{"formula": "Ba2Ge3As8", "sg": "I-42d", "case": "at 300 K", "xc": "ML-r2SCAN+rVV10", "isotopically pure lattice thermal conductivity [W/(m K)]": 0.96}
{"formula": "monoclinic YS₂", "sg": "P2₁/c", "case": "calculated at 300 K", "xc": "ML-r²SCAN", "isotopically pure lattice thermal conductivity [W/(m K)]": 2.82}